Calculated results with some random noise added

approximate HSE06 run on monoclinic hafnium(IV) oxide, oxygen divacancy (V_O–V_O) finished: binding energy (positive if they attract) (v_O(-2) + v_O(-1) → v_O–v_O(-3)) = 0.54 eV